Rough figures, taken from calculations and perturbed at random

Task: estimate the approximate HSE06 hybrid DFT result for interstitial C in C [Fd-3m].
Answer: (1-/2-) defect level above the top of the valence band 5.34 eV

Task: estimate the approximate HSE06 hybrid DFT result for La replacing Al complexed with Ti replacing Al in α-aluminum(III) oxide.
Answer: E_bind ((La_Al-Ti_Al)¹⁻ formed from La_Al⁰ + Ti_Al¹⁻, positive if bound) 0.37 eV

Q: What does approximate r2SCAN meta-GGA give for interstitial H (Hᵢ) diffusion in polar orthorhombic hafnium(IV) oxide (q = -1)?
A: The barrier to migration in the [1 0 0] direction is 1.16 eV.

Q: What does approximate r2SCAN meta-GGA give for interstitial Li (Liᵢ) diffusion in zinc blende boron nitride (q = +1)?
A: The migration barrier for 3D percolation is 1.42 eV.

Task: estimate the approximate HSE06 hybrid DFT result for O on C's site next to interstitial N in 4H-SiC [P63mc] (remark: O_C–N_i(0) can rearrange into a lower defect; O_C–N_i can rearrange into a lower defect; N_i can rearrange into a lower defect).
Answer: E_bind (n-type limit, EF = Ec, positive if bound) 2.45 eV

Task: estimate the approximate HSE06 hybrid DFT result for interstitial Br (Brᵢ) diffusion in rhombohedral yttrium oxide fluoride (q = +1).
Answer: migration barrier for 3D percolation 1.98 eV

Q: What does approximate HSE06 hybrid DFT give for a Ga vacancy complexed with F at an interstitial site in wurtzite gallium mononitride (remark: v_Ga–F_i(-4) may not be converged; v_Ga–F_i can rearrange into a lower defect; F_i can rearrange into a lower defect)?
A: The E_bind ((V_Ga-Fᵢ)⁴⁻ formed from V_Ga³⁻ + Fᵢ¹⁻, positive if bound) is -0.13 eV.

Q: What does approximate r2SCAN meta-GGA give for interstitial N (Nᵢ) diffusion in ordered ferroelectric hafnium zirconate (q = -3)?
A: The barrier to migration in the [1 0 0] direction is 1.31 eV.